Estimates, from a fitted model

ML-estimated lattice parameter a [ångströms]
Eu0.9K0.1Mn2As2 (P-3m1, no. 164) = 4.252
CH5N2SnCl3 (Pm-3m, no. 221) = 8.14
K5NiSO2 (P4/mmm) = 5.364
KPrTiO4 (P4/nmm, no. 129) = 3.986
CoMn3 (Pm-3m, no. 221) = 3.795
ZrCoSb0.58Ni0.42 (F-43m, no. 216) = 6.49
HNbN2 (R-3m, no. 166) = 3.770
Cr4.1PPt1.9 (P4/mmm, no. 123) = 5.236
NiSn3Fe0.2CoPt0.8 (Pm-3m) = 4.710
DyPd2Ge (Fm-3m, no. 225) = 7.03
Ca2Cs3C6N6O6F (P63/m) = 8.68
Mg4Si6Pt7 (Im-3m, no. 229) = 8.40
LiRb2LuAs2O8 (P-3m1, no. 164) = 5.786
Ca3Mg6B5O16F (P6_3/m, no. 176) = 9.32
Sr3CdCrO6 (R-3c, no. 167) = 9.57
LaCrPb3 (P63/mmc) = 7.59
Ce3Si4Ni29Sn10 (P4/nmm, no. 129) = 7.82
K10N3Cl (P-6m2, no. 187) = 6.42
KGa3Te5 (R32) = 9.40
KMn(NO2)3 (R3) = 8.21
V3S2 (P4/mbm, no. 127) = 8.07
Fe2SiSb2 (P4/nmm, no. 129) = 5.842
LaIn4 (I4/mmm, no. 139) = 4.656
DyAlGa4Si2 (R-3m, no. 166) = 4.753